Crystal	Symmetry	Theory	Hole polaron mass [m_e]
monoclinic Sn3S2Cl2	C2/m	ML-r²SCAN+rVV10 and r²SCAN	0.95